ML estimates for known or invented materials:

With ML-r²SCAN with HSE06's shift, we obtain for amorphous Zr89Cu11 oxide (remark: a learned potential made the glass; this method failed a lab check) a predicted Tauc gap of 4.53 eV.
Calculations on a-SiO₂-B₂O₃-Li₂O (molar ratio 71:24.5:4.5) with ML-r²SCAN with HSE06's shift (remark: a learned potential made the glass; this method failed a lab check) yield a predicted Tauc gap of 7.94 eV.
With ML-r²SCAN with HSE06's shift, we obtain for a-La₀.₆₃Zr₀.₃₇O₀.₇₄N₀.₆₃ (remark: a learned potential made the glass; this method failed a lab check) a predicted Tauc gap of 2.95 eV.
Calculations on a-Si₀.₅₄Y₀.₄B₀.₀₆O₁.₀₄N₀.₄₉ with ML-r²SCAN with HSE06's shift (remark: a learned potential made the glass; this method failed a lab check) yield a predicted Tauc gap of 4.75 eV.
With ML-r²SCAN with HSE06's shift, we obtain for a-Hf₀.₈₄Si₀.₁₆O₀.₈N₀.₈ (remark: a learned potential made the glass; this method failed a lab check) a predicted Tauc gap of 3.42 eV.
Calculations on amorphous Ge37Te39Se24 with ML-r²SCAN with HSE06's shift (remark: a learned potential made the glass; this method failed a lab check) yield a predicted Tauc gap of 0.67 eV.
With ML-r²SCAN with HSE06's shift, we obtain for a-S₅₉Te₂₅Si₁₆ (remark: a learned potential made the glass; this method failed a lab check) a predicted Tauc gap of 1.12 eV.
Calculations on a-Si₀.₈Mg₀.₂O₁.₁₂N₀.₄₆ with ML-r²SCAN with HSE06's shift (remark: a learned potential made the glass; this method failed a lab check) yield a predicted Tauc gap of 5.52 eV.
Calculations on a-La₂O₃-Al₂O₃-Ta₂O₅-HfO₂ (molar ratio 73.1:13.5:5.8:7.7) with ML-r²SCAN with HSE06's shift (remark: a learned potential made the glass; this method failed a lab check) yield a predicted Tauc gap of 5.12 eV.
Calculations on amorphous Sr18Se51Te31 with ML-r²SCAN with HSE06's shift (remark: a learned potential made the glass; this method failed a lab check) yield a predicted Tauc gap of 1.12 eV.
With ML-r²SCAN with HSE06's shift, we obtain for amorphous Zr82Ta18 oxide (remark: a learned potential made the glass; this method failed a lab check) a predicted Tauc gap of 4.91 eV.
With ML-r²SCAN with HSE06's shift, we obtain for a-B₀.₄₄Y₀.₃Si₀.₁₆Al₀.₁O₁.₄₆N₀.₀₈ (remark: a learned potential made the glass; this method failed a lab check) a predicted Tauc gap of 5.98 eV.